compound  space group  method  vacuum work function [eV]
Ce<sub>2</sub>RuGa(01-12) surface  R-3m  ML-DFT (r2SCAN)  2.7